Surrogate-model predictions

estimated r2SCAN+rVV10 gives Cmcm ZrTe5(010) grown on Fddd TiSi2(111) an ideal work of separation of 0.48 J/m2. estimated r2SCAN+rVV10 predicts that P-6m2 TaN(11-20) grown on Cmcm NiB(110) has an ideal work of separation of 3.74 J/m2. estimated r2SCAN+rVV10 predicts that Fm-3m Co(111) grown on Pm-3m Fe4N(111) has an ideal work of separation of 5.14 J/m2. estimated r2SCAN+rVV10 predicts that P4/mmm CoPt(001) grown on P-3m1 MgCl2(0001) (remark: this method failed a lab check: work of separation) has an ideal work of separation of 0.2 J/m2. estimated r2SCAN+rVV10 predicts that the Zr(0001)–CuAl2-structured Ta2B(101) interface (remark: this method has passed no lab check, and failed one on pairs that react) has an ideal work of separation of 4.46 J/m2. estimated r2SCAN+rVV10 gives F-43m InP(100) on P63/mmc InGaO3(11-20) an ideal work of separation of 1.5 J/m2. estimated r2SCAN+rVV10 gives Pmmn RuB2(110) grown on P-3m1 La2O2S(0001) (remark: this method failed a lab check: work of separation) an ideal work of separation of 1.55 J/m2. estimated r2SCAN+rVV10 predicts that Cmcm NbB(111) grown on Fm-3m Pb(100) has an ideal work of separation of 1.86 J/m2. estimated r2SCAN+rVV10 gives the Na(110)–Ta-terminated 211 MAX-structured Ta2AlC(0001) interface (remark: this method has passed no lab check, and failed one on pairs that react) an ideal work of separation of 1.48 J/m2. estimated r2SCAN+rVV10 gives Pnma SrTa2O6(001) on F-43m ZnSe(110) an ideal work of separation of 0.5 J/m2. estimated r2SCAN+rVV10 predicts that Pbcn W2C(101) grown on Pm-3m VTc(100) has an ideal work of separation of 6.33 J/m2. estimated r2SCAN+rVV10 gives Cmc2_1 MoP2(010) grown on Fm-3m Pb(100) an ideal work of separation of 0.99 J/m2. estimated r2SCAN+rVV10 predicts that R-3m KErS2(10-14) grown on P4/nmm LaOBr(001) has an ideal work of separation of 0.47 J/m2. estimated r2SCAN+rVV10 gives P4_2/mnm TiO2(101) grown on P6_3/mmc SrAgP(0001) an ideal work of separation of 1.07 J/m2. estimated r2SCAN+rVV10 gives V(110) on W-ended W2B(001) (CuAl2 structure) (remark: this method has passed no lab check, and failed one on pairs that react) an ideal work of separation of 6.12 J/m2. estimated r2SCAN+rVV10 gives Cc Cu2SnS3(010) grown on Cmcm Gd3NbO7(100) an ideal work of separation of 1.69 J/m2. estimated r2SCAN+rVV10 predicts that I4_1/amd YSi2(101) grown on Pnma Ru2Si(001) has an ideal work of separation of 3.49 J/m2. estimated r2SCAN+rVV10 gives Pm-3m TiRu(100) grown on Pmmn RuB2(110) an ideal work of separation of 4.68 J/m2. estimated r2SCAN+rVV10 gives P6_3/mmc CrSb(10-10) grown on R3m InSe(0001) (remark: this method failed a lab check: work of separation) an ideal work of separation of 0.1 J/m2. estimated r2SCAN+rVV10 gives I-42d SiO2(100) grown on Pna2_1 CdP2(100) an ideal work of separation of 1.27 J/m2. estimated r2SCAN+rVV10 predicts that P63/mmc TiSe(10-10) on Pnma CaH2(100) (remark: this method failed a lab check: work of separation) has an ideal work of separation of 1.78 J/m2. estimated r2SCAN+rVV10 gives R-3m YOF(0001) grown on Cmcm Ta3N5(001) an ideal work of separation of 0.89 J/m2. estimated r2SCAN+rVV10 gives Im-3m W(111) grown on Fm-3m KCl(100) (remark: this method failed a lab check: work of separation) an ideal work of separation of 0.53 J/m2. estimated r2SCAN+rVV10 gives P-6m2 WN(10-10) grown on P4/mbm Mo3B2(100) an ideal work of separation of 2.93 J/m2.